ML estimates for known or invented materials (not simulated directly):

## BS (space group C2/m)
ML-r²SCAN+rVV10 results
lattice contribution to the thermal conductivity at 300 K (directional average, single isotope per element, r2SCAN + BTE): 113 W/m·K

## B3O3F3 (space group R-3c)
ML-r2SCAN results
lattice contribution to the thermal conductivity at 300 K (directional average, single isotope per element, r2SCAN + BTE): 3.7 W/m·K